| crystal | space group | system | method | remark | result |
|---|---|---|---|---|---|
| monoclinic Cd2ZnTe3 | Cc, #9 | In_{Cd} | an ML model of the study of a defect (r²SCAN+rVV10, against HSE06's band edges, with one trapped carrier's self-interaction removed) | further charges may be stable | mid-gap defect formation energy in the most favourable chemical-potential limit 0.10 eV |
| N3TlF7 | Cm | - | ML-r²SCAN+rVV10 | - | E_f -0.99 eV per atom |
| cubic Zr3AuP | Pm-3m, #221 | - | ML-r2SCAN | - | room-temperature resistivity 57 μΩ·cm |
| hexagonal Na6GeSe4(11-20) surface | P63mc, #186 | from the bulk band edges | ML-r2SCAN | - | valence band maximum below the vacuum level 3.24 eV |